These calculated values have been blurred a little, so none is exact

tetragonal SrTiO3, first-neighbour pair formed by substitutional La on the Sr site and La on the Sr sublattice
functional: approximate HSE06
remark: sensitive to the host's soft mode; the perfect host can distort, which the reference lacks
binding energy for all-neutral constituents: -0.66 eV

θ-Al2O3, F on O's site next to F on O's site
functional: approximate HSE06
complex binding energy with E_F at the conduction band's bottom: 0.86 eV

β-Si3N4, B on the Si site paired with P on the Si site
functional: approximate HSE06
remark: some electrons of B_Si–P_Si(-4) may be the host's own; B_Si–P_Si(-4) may not be converged; some electrons of P_Si(-3) may be the host's own
complex binding energy, B_Si(-1) + P_Si(-3) → B_Si–P_Si(-4): -1.3 eV

cubic Y2O3, Hf_Y-H_i pair
functional: approximate HSE06
binding energy with the Fermi level at the host's own trapped hole's level: -0.8 eV

beta-Ga2O3, substitutional Mg on the Ga sublattice
functional: approximate HSE06
thermodynamic 0/-1 level above the valence band: 0.47 eV

monoclinic ZrO2, F_O substitutional defect immediately neighbouring Si substituting for Zr
functional: approximate HSE06
charge-conserving binding energy for F_O(+1) + Si_Zr(0) → F_O–Si_Zr(+1): 0.07 eV

polar orthorhombic HfO2, complex of N replacing an O atom and a vacancy on the O site
functional: approximate HSE06
remark: a level of N_O–v_O may be missing
pair binding energy at total charge -3: 0.1 eV

Si2N2O in Cmc21, migration of interstitial La, orthorhombic, charge +3
functional: approximate HSE06
diffusion barrier (along [0 0 1]): 1.58 eV

hexagonal La2O3, F on the O site paired with Y in place of one La atom
functional: approximate HSE06
remark: a level of Y_La(-1) may be missing
binding energy at E_F = the conduction band's bottom: -0.1 eV

bulk hexagonal BN, nearest-neighbour configuration of the B vacancy and C substituting for N
functional: approximate HSE06
remark: C_N–v_B(+1) can rearrange into a lower defect; C_N–v_B can rearrange into a lower defect; v_B can rearrange into a lower defect
binding energy of the +1 complex: 4.93 eV

4H-SiC, P at a site normally held by Si adjacent to F substituting for C
functional: approximate HSE06
association energy for F_C(+2) + P_Si(+1) → F_C–P_Si(+3): -0.32 eV

alpha-quartz SiO2 in P3221, complex of substitutional C on the Si sublattice and Ga in place of one Si atom
functional: approximate HSE06
transition level above valence band (0/-1): 1.78 eV

alpha-GaN, nearest-neighbor pair of interstitial lithium and manganese substituting for gallium
functional: approximate HSE06
reaction energy gain for Mn_Ga(-1) + Li_i(+1) → Mn_Ga–Li_i(0): 0.96 eV

wurtzite AlN, Ge replacing an Al atom paired with Li substituting for Al
functional: approximate HSE06
transition level above valence band (0/-1): 1.46 eV

rhombohedral LaAlO3, Ca on La's site next to interstitial H
functional: approximate HSE06
energy lowering upon pairing, Ca_La(-1) + H_i(-1) → Ca_La–H_i(-2): -0.19 eV

diamond cubic Si in Fd-3m, complex of Au on the Si site and interstitial C
functional: approximate HSE06
remark: Au_Si–C_i(-1) can rearrange into a lower defect; Au_Si–C_i can rearrange into a lower defect
energy of the -1/-2 transition above the valence band top: 1.01 eV

TiO2 in I41/amd, Sc on the Ti site paired with a Ti vacancy in charge state -5, anatase
functional: approximate r2SCAN
remark: The guest and the vacancy have formal charges of one sign, so they may repel, and be kept together only by the definition
migration barrier (within the (1 0 -1) plane): 2.75 eV

α-SnO in P4/nmm, substitutional fluorine on the oxygen sublattice paired with sodium replacing a tin atom
functional: approximate HSE06
binding energy (positive if they attract) (Fermi level at the valence band's top): 0.56 eV

HfSiO4 in I41/amd, F occupying one O site as a nearest neighbour of a single Hf vacancy
functional: approximate HSE06
thermodynamic charge transition level (-1/-3) from the valence band: 1.76 eV

zinc-blende InP, Mg_In–V_In complex in charge state -4
functional: approximate r2SCAN
remark: The guest and the vacancy have formal charges of one sign, so they may repel, and be kept together only by the definition; In r2SCAN a form with the empty site further from the guest, or the host further rearranged, lies up to 0.2 eV below the lowest compact form
migration barrier (in all three dimensions): 1.66 eV

NiSi in Pnma, vacancy-mediated Ge diffusion, orthorhombic, on Si's site, paired with a vacancy of Si
functional: approximate r2SCAN
hopping barrier for long-range diffusion (along [0 1 0]): 1.87 eV

bixbyite In2O3, Al substituting for In paired with substitutional N on the O site at nearest-neighbour distance
functional: approximate HSE06
+2/+1 ionization level above the VBM: 2.29 eV

HfZrO4 in Pc, single Ti atom replacing Hf paired with the La_Hf substitutional defect at nearest-neighbour distance, an ordered alloy
functional: approximate HSE06
binding energy associated with La_Hf(-1) + Ti_Hf(-2) → La_Hf–Ti_Hf(-3): -0.13 eV